Estimated by a model fitted to DFT

Be(10-11)/CaCl2(010) by ML-estimated r2SCAN+rVV10 (remark: this method failed a lab check: work of separation) -> ideal work of separation 0.45 J/m^2
Fe2B(001)/Rb2TeCl6(100) by ML-estimated r2SCAN+rVV10 (remark: this method failed a lab check: work of separation) -> ideal work of separation 0.41 J/m^2